Provenance: each value below was estimated by a machine-learned model emulating the named method, and none was calculated or measured. Some random noise has been added.

In ML-predicted hybrid DFT (HSE06), the binding energy (energy cost of separating the pair) for neutral pair from neutral constituents associated with the (Vac_Al + O_As) complex in zinc blende AlAs (F-43m, #216) is 2.8 eV.
Turning to a dopant-vacancy complex of composition Al3V in diamond cubic Si (Fd-3m) after capturing interstitial Cr, the ML-predicted hybrid DFT (HSE06) interstitial trapping energy (energy before capture minus energy after, neutral charge states throughout) amounts to 2.0 eV.
Using ML-predicted r2SCAN+rVV10, we find that the work of separation for Ti-ended TiB2(0001) coated with Mo(110), with a sheet density of 1.3e15 H atoms per cm² at the boundary (remark: this method has passed no lab check, and failed one on pairs that react) is about 3.84 J/m2.
The Eb (energy released on pairing) for neutral pair from neutral constituents that ML-predicted hybrid DFT (HSE06) assigns to the lithium–molybdenum complex (Li_i–Mo_i) in rutile titania is 0.03 eV.
Estimated best-site segregation energy (interface minus semiconductor interior) for HfGe on Si(111) with one Au atom in an interstitial position at the interface (remark: an idealized interface) (ML-predicted DFT (r2SCAN)): -2.2 eV.
